Surrogate-model predictions for real and hypothetical materials.

formula; functional; Φ_Bn [eV]
CuZn(110) on top of MgF2(100); ML-r2SCAN+rVV10 with HSE06 band edges; 2.70